Estimates for ideal, clean interfaces

the Ni3N(0001)/AlAs(110) interface was studied in ML-estimated r2SCAN+rVV10 (remark: this method failed a lab check: work of separation), where its work of interfacial separation equals 2.5 J m-2.
Within ML-estimated r2SCAN+rVV10, the Ag2O3(010)/t-HfO2(001) interface is found to have a work of interfacial separation of 1.7 J m-2.
the NbGa3(101)/Cu3Al(100) interface was studied in ML-estimated r2SCAN+rVV10, where its work of interfacial separation equals 2.9 J m-2.
Within ML-estimated r2SCAN+rVV10, the Al(110)/Ba3V2O8(01-12) interface (remark: this method failed a lab check: work of separation) is found to have a work of interfacial separation of 0.9 J m-2.
Within ML-estimated r2SCAN+rVV10, the Ti8C5(01-12)/BaZrO3(100) interface (remark: this method failed a lab check: work of separation) is found to have a work of interfacial separation of 3 J m-2.
Within ML-estimated r2SCAN+rVV10, the Sb2Te(0001)/Rh(110) interface is found to have a work of interfacial separation of 2.9 J m-2.
Rh(001)/B-terminated MgB2(0001) (aluminium diboride type) was studied in ML-estimated r2SCAN+rVV10 (remark: this method has passed no lab check, and failed one on pairs that react), where its work of separation (WoS) equals 5.6 J m-2.
the WSe2(0001)/SrAu2O4(112) interface was studied in ML-estimated r2SCAN+rVV10, where its work of interfacial separation equals 0.4 J m-2.
the TiRe(110)/hexagonal Co(10-10) interface was studied in ML-estimated r2SCAN+rVV10, where its work of interfacial separation equals 4.8 J m-2.
Within ML-estimated r2SCAN+rVV10, the PtGe2(010)/AgGaTe2(110) interface (remark: this method failed a lab check: work of separation) is found to have a work of interfacial separation of 1.1 J m-2.
Within ML-estimated r2SCAN+rVV10, Ce(001)/Ta-terminated Ta2B(001) (CuAl2 type) (remark: this method has passed no lab check, and failed one on pairs that react) is found to have a work of separation (WoS) of 3 J m-2.
Within ML-estimated r2SCAN+rVV10, the LiZn(111)/Cu2GeTe3(101) interface is found to have a work of interfacial separation of 1.6 J m-2.